Surrogate-model predictions

L12 Ni3Si(100)/CsCl-type YbPd(111) stack
functional: ML-predicted r²SCAN+rVV10
work of separation per unit area: 3.31 J m⁻²

rhombohedral BaGeF6(01-12)/rhombohedral GeTe(11-20) stack
functional: ML-predicted r²SCAN+rVV10
work of separation per unit area: 0.26 J m⁻²